According to ML-r2SCAN, BiAlReO6 (space group P-31c) (remark: without LO-TO splitting) has a maximum zone-center phonon frequency (no LO-TO splitting) of 781 cm⁻¹.
At the ML-r2SCAN+U level, YMn3(SrO3)4 (space group Pca21) (at 300 K) shows a lattice thermal conductivity without isotope scattering of 2.0 W/m·K.
According to ML-r2SCAN, Sr8Pd2Au (space group C2/m) has a bulk modulus K of 19 GPa.
At the ML-r2SCAN level, YLaCuGa (space group F-43m) shows a shear modulus of elasticity of 29 GPa.
At the ML-HSE06 level, a magnesium-on-aluminum substitution (Mg_Al) in AlPO4 (space group P3_121) (remark: further charges may be stable) shows an ε(0/-) − Ev of 1.1 eV.
According to ML-r2SCAN with HSE06 band edges, Ti/3C-SiC(100) (remark: this method failed a lab check) has a Schottky barrier height for electrons of 0.1 eV.
According to ML-r2SCAN+rVV10, C10H18AuN2O8 (space group P21/c) has a me* of 12 m_0.
At the ML-r2SCAN with HSE06's shift level, Ti0.66Ge0.34O2 glass (remark: a learned potential made the glass; this method failed a lab check) shows an estimated Tauc optical gap of 4.2 eV.
According to ML-r2SCAN, Sr4Sc4Te9Ir4Se3 (space group P-3m1) has a bulk modulus K of 66 GPa.
At the ML-HSE06 level, EuAl4Mg2Ti3O15 (space group P1) shows an enthalpy of formation of -3.2 eV per atom.
According to ML-r2SCAN+rVV10, P-31m Ta2N(0001) on Fdd2 PtF4(010) (remark: this method failed a lab check) has an ideal work of separation of 6.1 J/m^2.
According to ML-r2SCAN with HSE06 band edges, Au3Cu/AlGaAs2(001) (remark: this method failed a lab check) has a Schottky barrier height for electrons of 1.1 eV.
According to ML-r2SCAN, BaSO4 (space group P2_1/c) has a static relative permittivity of 8.
According to ML-r2SCAN+rVV10 with HSE06 band edges, I41/amd TbAsO4(110) on R-3m Sr2NBr(0001) (remark: 4f levels left out) has a valence-band edge of TbAsO4 above that of Sr2NBr of -3.2 eV.
According to ML-r2SCAN+rVV10 with HSE06 band edges, Cu(111)/LaGaO3(010) (orthorhombic perovskite structure) has a Schottky barrier height for electrons of 2.9 eV.
At the ML-r2SCAN with HSE06 band edges level, Pr on Sr's site in SrTiN2 (space group P4/nmm) (remark: further charges may be stable; 4f levels left out) shows an ε(+/0) − Ev of 2.0 eV.
According to ML-HSE06, an antimony-on-tin substitution (Sb_Sn) in Na3Sn2ClF6 (space group R-3c) (remark: further charges may be stable) has an ε(+/0) − Ev of 3.1 eV.
According to ML-r2SCAN, amorphous Mg64Si24Hf12 oxynitride with 45% N (remark: a learned potential made the glass) has a static dielectric constant ε0 of 12.
According to ML-r2SCAN+rVV10, Al0.54Zr0.37Ta0.09O1.775 glass (remark: a learned potential made the glass) has a density of 4.8 g/cm^3.
At the ML-r2SCAN level, an In3La gate on amorphous ZrO2 (remark: a learned potential made the glass; this method failed a lab check) shows an EWF of 3.6 eV.
At the ML-r2SCAN level, C and H on each other's sites in CH6N8O5 (space group P21/m) (charge: 0) shows a formation energy of a close antisite pair of 1.0 eV.
According to ML-HSE06 + SOC, GaSb0.625As0.375/Hg0.375Zn0.125Cd0.5S0.5Se0.5 on a (110) InP substrate (remark: this method failed a lab check) has a conduction-band edge of Hg0.375Zn0.125Cd0.5S0.5Se0.5 above that of GaAs0.375Sb0.625 of -0.8 eV.
At the ML-r2SCAN level, Sr4Si3GeAs8 (space group P1) shows a static relative permittivity of 18.
According to ML-r2SCAN+rVV10, Li(110)/ZrO2(100) (polar orthorhombic hafnia structure) (remark: this method failed a lab check) has an ideal work of separation of 1.6 J/m^2.
According to ML-r2SCAN, Al and Ni on each other's sites in Ni3Al (space group Pm-3m) (charge: 0) has a formation energy of a close antisite pair of 1.1 eV.
At the ML model of a dielectric-dependent hybrid + SOC level, NaNb0.75Ta0.25O3/LaGaO3 on a (001) Ba0.5Pb0.5TiO3 substrate (remark: this method failed a lab check) shows a conduction-band edge of LaGaO3 above that of NaTa0.25Nb0.75O3 of 2.2 eV.
According to ML-r2SCAN+rVV10 with HSE06 band edges, the AuIn2(111)/monolayer Bi2Se3 junction (remark: this method failed a lab check) has a Schottky barrier height for electrons of -0.9 eV.
At the ML-r2SCAN level, Hf4Al3Ni3W2 (space group P-1) shows an intraband plasma frequency of 2.3 eV.
According to ML-r2SCAN+rVV10, As and Sb on each other's sites in SbAs3S6 (space group P21/m) (charge: 0) has a formation energy of a close antisite pair of 0.0 eV.
At the ML-r2SCAN level, Mg2Zn8As (space group P4/mmm) shows an estimated band-gap energy of 0.0 eV.
At the ML-r2SCAN+rVV10 level, Li2MgSe2 (space group P2_1) (temperature: 300) shows an isotope-pure κph at T = 300 K, averaged over directions (BTE, r2SCAN) of 5 W/m·K.
At the ML-r2SCAN level, Cu24Al7Pt(114) surface (space group I4/mmm) shows a surface formation energy of 1.5 J/m^2.